Estimated by a model fitted to DFT

1. P6_3/mmc LaSeF(0001)/Fm-3m Cs2TeCl6(111) junction: surrogate r²SCAN+rVV10 separation work 0.31 J m-2
2. Cmcm ZrSi2(021) on Pm-3m ScAl3(110): surrogate r²SCAN+rVV10 separation work 2.52 J m-2
3. Fm-3m TiC(100)/Pbcn V2C(010) junction: surrogate r²SCAN+rVV10 separation work 3.61 J m-2
4. P6/mmm MgB2(0001) on R-3m Ti8C5(01-15): surrogate r²SCAN+rVV10 separation work 5.09 J m-2
5. I4/mcm TiSb2(112)/Fm-3m LiBr(110) junction: surrogate r²SCAN+rVV10 (remark: this method failed a lab check: work of separation) separation work 0.53 J m-2
6. I4/mmm MoSi2(110)/Pnnm In4Se3(100) junction: surrogate r²SCAN+rVV10 (remark: this method failed a lab check: work of separation) separation work 1.38 J m-2
7. I4/mmm VNi3(101)/P4/mmm MnPd(101) junction: surrogate r²SCAN+rVV10 separation work 4.33 J m-2
8. P-3m1 Pd3P2S8(0001)/Fd-3m C(111) junction: surrogate r²SCAN+rVV10 separation work 0.93 J m-2
9. Fm-3m HfN(100)/Ibam Ba2ZnAs2(110) junction: surrogate r²SCAN+rVV10 (remark: this method failed a lab check: work of separation) separation work 0.66 J m-2
10. P2_1/c MoO2(10-1)/P3_121 GeO2(10-10) junction: surrogate r²SCAN+rVV10 (remark: this method failed a lab check: work of separation) separation work 3.1 J m-2
11. Fm-3m Au(100) on I41md NbAs(103): surrogate r²SCAN+rVV10 separation work 1.88 J m-2
12. Pnnm OsP2(010)/Pnma LaYO3(110) junction: surrogate r²SCAN+rVV10 separation work 1.56 J m-2